Machine-learning estimates for possibly hypothetical materials (not simulated directly).

With ML-r2SCAN, we obtain for CaHf4(PO4)6 (space group R-3, No. 148) a hole mass of 14.6 m_e.
Calculations on KSnVS5 (space group Pbam, No. 55) with ML-r2SCAN+rVV10 yield a hole mass of 2.03 m_e.